Surrogate-model predictions

4H-SiC, nearest-neighbour pair of substitutional Be on the Si site and Sn at a site normally held by C
functional: ML-estimated HSE06
remark: shallow levels aren't counted
(-1/-2) level measured from the valence band maximum: 2.32 eV

HfZrO4 (space group Pc), Ga on Zr's site next to P on Zr's site, an ordered alloy
functional: estimated HSE06
remark: shallow levels aren't counted
-2/-4 ionization level above the VBM: 5.07 eV